ML-DFT (r2SCAN) gives Al3 Be2 Ga1 Sn4 Ta6 in P-6m2, #187 a B0 of 142 GPa.
ML-DFT (r2SCAN) predicts that Au1 Cu1(0 0 1) in P4/nmm, #129 has an E_ads of H2O (r2SCAN) of -0.16 eV.